{"compound": "Ba₂₄Hf₅RuO₃₆(21̄1̄1) surface", "space_group": "P3̄", "method": "ML-r²SCAN", "surface formation energy [J/m2]": 0.69}
{"compound": "GaN(0001) with a HfNi₂Ga overlayer", "method": "ML-r²SCAN", "energy per unit interface area [J/m2]": 1.00}
{"compound": "InAlAs₂(001) with an YC₂ overlayer", "method": "ML-r2SCAN with HSE06 band edges", "remark": "this method failed a lab check", "φ_Bn [eV]": 0.31}
{"compound": "glassy 87SiO₂-13TiO₂ (mol%)", "method": "ML-r²SCAN", "remark": "a learned potential made the glass", "per-atom formation energy [eV per atom]": -2.94}
{"compound": "Ag₂MgSnS₄", "space_group": "P4̄", "method": "ML-r²SCAN", "ΔH_f [eV per atom]": -0.66}
{"compound": "BL TaRuSe₄", "method": "ML-r2SCAN+rVV10", "remark": "this method failed a lab check", "ideal work of separation [J/m2]": 0.360}
{"compound": "Cu5Co4AlO10", "space_group": "R-3m", "system": "Co migration by the vacancy mechanism, charge: 2, path: the easiest", "method": "ML-HSE06 on a learned potential's paths", "migration energy [eV]": 1.88}
{"compound": "AlN(0001) with a HfMo₂ overlayer", "method": "ML-r2SCAN with HSE06 band edges", "remark": "this method failed a lab check", "φ_Bn [eV]": 3.05}
{"compound": "Ta(110) on Al-ended AlB2(10−14) (aluminium diboride structure)", "method": "ML-r2SCAN+rVV10", "remark": "this method failed a lab check", "work of separation W_sep [J/m2]": 3.99}
{"compound": "C₁₄H₁₇BrN₂", "space_group": "P2₁", "system": "nitrogen antisite on the carbon site (NC)", "method": "ML-r2SCAN with HSE06 band edges", "remark": "further charges may be stable", "acceptor ionization energy (0/-1) [eV]": 2.24}
{"compound": "AgTa₂O₆", "space_group": "Pbcn", "method": "ML-HSE", "static k value": 29.2}
{"compound": "double perovskite strontium yttrium ruthenate", "system": "Y/Ru site exchange, charge: 0", "method": "ML-r²SCAN", "total energy change on exchanging the positions of two nearby atoms [eV]": 2.06}
{"compound": "Ti₈VCo₇Cu₁₆", "space_group": "P4/mmm", "method": "ML-r²SCAN", "elastic shear modulus [GPa]": 65}
{"compound": "Y5ScP6", "space_group": "C2/m", "system": "Sc and Y on each other's sites, charge: 0", "method": "ML-r²SCAN", "total energy change on exchanging the positions of two nearby atoms [eV]": 0.22}
{"compound": "Zr₂C₆O₄Cl₂·2H₂O", "space_group": "P2₁/c", "method": "ML-r2SCAN+rVV10", "remark": "without LO-TO splitting", "maximum zone-center phonon frequency (no LO-TO splitting) [cm⁻¹]": 3515}
{"compound": "film of Al(100) on ZrRh₃(100)", "method": "ML-r2SCAN+rVV10", "remark": "this method failed a lab check", "work of separation W_sep [J/m2]": 5.85}
{"compound": "TiMgFe₂(311) surface", "space_group": "F4̄3m", "method": "ML-RPBE", "DFT (RPBE) adsorption energy for S* [eV]": -2.87}
{"compound": "CdSe(101̄0) with a Nb₃Ge overlayer", "method": "ML-r²SCAN", "energy per unit interface area [J/m2]": 0.45}
{"compound": "KBiP2S7", "space_group": "P21/c", "method": "ML-r2SCAN and r2SCAN+rVV10", "static k value": 14.1}
{"compound": "La₃AlO₆", "space_group": "Cmc2₁", "method": "ML-r2SCAN+rVV10", "B_0 [GPa]": 126}
{"compound": "P42/mnm MoO2(100) on C2/m AlNbO4(110)", "method": "ML-r2SCAN+rVV10 with HSE06 band edges", "remark": "this method failed a lab check", "φ_Bn [eV]": 2.30}
{"compound": "V₃Si₄As₂", "space_group": "P4/nmm", "system": "neutral vanadium vacancy (Vac(V)), vanadium-rich environment", "method": "ML-r²SCAN", "ΔE_f [eV]": 2.78}
{"compound": "Ba₃Y₉InO₁₈", "space_group": "C2/c", "system": "In/Y site exchange, charge: 0", "method": "ML-r²SCAN", "total energy change on exchanging the positions of two nearby atoms [eV]": 0.46}
{"compound": "BL VHI", "method": "ML-r2SCAN+rVV10", "remark": "this method failed a lab check", "ideal work of separation [J/m2]": 0.249}